Crystal	Symmetry	Functional	Elastic constant (C66) [GPa]
Ga2Al2Sb3As	C2	ML-r2SCAN+rVV10 and r2SCAN	43
SbRe₂O₆	P2₁/c, No. 14	ML-r2SCAN	149
C₅H₇ClNO₄AsK	P2₁/c, No. 14	ML-r2SCAN+rVV10	8
C8H20Cl4MoO2	P21/c	ML-r2SCAN+rVV10	6
Pr2Cu(SO4)2(TeO3)2	P4/nmm	ML-r2SCAN	31
CoPd₂Pt₈	C2/m, No. 12	ML-r2SCAN	101
Ca3Mg2	P4/mbm	ML-r2SCAN	18
PdAuMn₄	C2/m, No. 12	ML-r2SCAN	85
Zr₂PdNi	Amm2, No. 38	ML-r2SCAN	72
CaNb₃₆Al₁₃GaNi₃	Pmma, No. 51	ML-r2SCAN	62
Y₃Ag₂Rh₄	C2/m, No. 12	ML-r2SCAN	44
Gd2Cu3AgGa4	P-4m2	ML-r2SCAN	39
Mg₃SnSi₂O₉	P2₁/c, No. 14	ML-r2SCAN	70
AgLi₂SbS₄	C2/m, No. 12	ML-r2SCAN	20
RuAl4	Ccce	ML-r2SCAN	67
Rb2Cu2GeS4	P2/c	ML-r2SCAN	16
WLi₃Zn₂	P4/mmm, No. 123	ML-r2SCAN	46
iron microcline (KFeSi₃O₈)	-	ML-r2SCAN	29
Ba₁₀Y₂MoSe₁₃	C2/m, No. 12	ML-r2SCAN	27
GaSn₄Pt₅	P4/mmm, No. 123	ML-r2SCAN	50
La3Pd2P4	C2/m	ML-r2SCAN	48
BaLaCr₃	Cmcm, No. 63	ML-r2SCAN	16
Sr6Al2CoNi6Ge4C2	Pm	ML-r2SCAN	33
NiCu₃	Pmmn, No. 59	ML-r2SCAN	54
Tl₂ZnI₄	P2₁, No. 4	ML-r2SCAN+rVV10	6
Ag2VSiS4	Pmn21	ML-r2SCAN	17
La₂Rh₄Sn₃As	P-4m2, No. 115	ML-r2SCAN	32
La2Au3Ga2	P-4	ML-r2SCAN	23
NiRhO₂	Pnma, No. 62	ML-r2SCAN	72
Ca₃Mg₃AlCo₂N₇	P-1, No. 2	ML-r2SCAN and PBEsol+U	64
Y₂Ni₃RhGe₄	P-4m2, No. 115	ML-r2SCAN	55
C₂₀H₂₈S₄	P-1, No. 2	ML-r2SCAN+rVV10	7